compound	space group	case	theory	remark	result
Ag₂CuP₂O₇	C2/c	Cu_P + P_Cu antisite pair, charge: 0	ML-r²SCAN	-	energy to exchange two nearby atoms 3.33 eV
Be₃Si₃HgP₈	C2/c	-	ML-r2SCAN and r2SCAN+rVV10	-	electronic permittivity 10.5
Ca₁₅Mg₈Ru₂ (110)	C2/c	-	ML-r²SCAN	-	work function 2.89 eV
EuIn₃(BO₃)₄	C2	-	ML-r²SCAN	-	hole mass 4.8 m_e
C₈H₄ClN₂OTl	P2₁/c	-	ML-r2SCAN+rVV10	-	hole mass 4.6 m_e
Ca₃SnF₂	Immm	-	ML-r2SCAN+rVV10	-	predicted band gap 0.22 eV
InCrO₃	R3̄	-	ML-HSE06	-	electronic permittivity 4.51
Sb₃Mo–a-ZrO₂ interface	-	-	ML-r²SCAN	a learned potential made the glass	unrelaxed work of separation 0.29 J/m²
PrTaGa₂O₇	P2₁/c	-	ML-r²SCAN	-	electron effective mass 0.96 electron masses
Sc₃Pt₂CoCu₃	P6̄2m	-	ML-r²SCAN	-	bulk modulus 133 GPa
Sn(100)/1L-SnSe contact	-	-	ML-r2SCAN+rVV10	-	unrelaxed work of separation 0.55 J/m²
K(110) on HfO2(001) (tetragonal zirconia structure)	-	-	ML-r2SCAN+rVV10	this method failed a lab check	work of separation 0.55 J/m²
HfIr₃/AlSb(110) contact	-	-	ML-r²SCAN	-	interface energy 0.65 J/m²
Tm7Sb3S6	P-31m	-	ML-DD-RSH-CAM	4f levels left out	predicted band gap 0.59 eV
La₂Ag₂Ga	C2/m	-	ML-r²SCAN	-	plasma frequency 2.40 eV
BaHo2PdO5	Pnma	-	ML-HSE06	-	electronic permittivity 4.63
C4H4N4O8	P-1	-	ML-r2SCAN and r2SCAN+rVV10	-	electronic permittivity 2.53
Y₃Zn₂P₃S₁₅	P1̄	Y-site vacancy (VY), defect formation energy minimized over growth conditions	ML-r2SCAN+rVV10 with HSE06 band edges	further charges may be stable	formation energy with Fermi level in mid gap 1.33 eV
Ca(OH)I·4H₂O	P1̄	-	ML-HSE06	-	electronic permittivity 2.57
InBiTe₃	R3m	-	ML-r2SCAN+D4	-	formation energy -0.31 eV per atom
Mg2SeCdS4	P-1	-	ML-r2SCAN+rVV10, quasi-harmonic to first order	-	mean linear thermal expansion at 300 K by r2SCAN 11.9 10⁻⁶/K
CaBe2O3	P42/nmc	temperature: 300	ML-r²SCAN	-	mean lattice thermal conductivity with one isotope of each element at 300 K by the Boltzmann equation in r2SCAN 10.6 W/(m K)
La₃Al₃Tl₆Co₃Rh₂	R3̄m	-	ML-r²SCAN	-	bulk modulus 73 GPa
Ti₅Si₃(101̄0)/YPO₄(110)	-	-	ML-r2SCAN+rVV10 with HSE06 band edges	this method failed a lab check	electron barrier 2.23 eV